Estimates for ideal, clean interfaces

Within ML-r2SCAN+rVV10, a cubic ZrIr3 (111)/apatite Ca5P3O12F (0001) junction (remark: this method failed a lab check: work of separation) is found to have a work of interfacial separation of 1.24 J m⁻².
Within ML-r2SCAN+rVV10, a hexagonal MnTe (0001)/hexagonal CaAgAs (10-10) junction is found to have a work of interfacial separation of 1.22 J m⁻².
an orthorhombic Pd3Te2 (010)/cubic Ir (110) junction was studied in ML-r2SCAN+rVV10, where its work of interfacial separation equals 3.6 J m⁻².
a hexagonal Ti5Si3 (0001)/D022 NbGa3 (101) junction was studied in ML-r2SCAN+rVV10, where its work of interfacial separation equals 3.41 J m⁻².
a C15 YPt2 (110)/cubic GaSb (110) junction was studied in ML-r2SCAN+rVV10 (remark: this method failed a lab check: work of separation), where its work of interfacial separation equals 2.05 J m⁻².
Within ML-r2SCAN+rVV10, R-3 Mo3Te4(10-11) on Fd-3m ZrW2(110) is found to have a work of interfacial separation of 2.52 J m⁻².
a tetragonal Ta2Ni (211)/MAX-phase Zr2InN (10-10) junction was studied in ML-r2SCAN+rVV10, where its work of interfacial separation equals 2.68 J m⁻².
Within ML-r2SCAN+rVV10, P4/mmm MnPd(101) on Pm-3n Nb3Te(100) is found to have a work of interfacial separation of 3.44 J m⁻².
Within ML-r2SCAN+rVV10, a rhombohedral MoB2 (10-14)/C40 TaGe2 (10-11) junction is found to have a work of interfacial separation of 2.72 J m⁻².
an Ag (001)/Si-ended A15-type Mo3Si (110) stack was studied in ML-r2SCAN+rVV10 (remark: this method has passed no lab check, and failed one on pairs that react), where its work of separation (WoS) equals 2.15 J m⁻².
Within ML-r2SCAN+rVV10, a trigonal HfS2 (0001)/tetragonal SnO (001) junction is found to have a work of interfacial separation of 0.25 J m⁻².
Within ML-r2SCAN+rVV10, a CoAl (110)/rock salt-type SrO (001) stack (remark: this method failed a lab check: a work of adhesion's change between two substrates) is found to have a work of separation (WoS) of 0.92 J m⁻².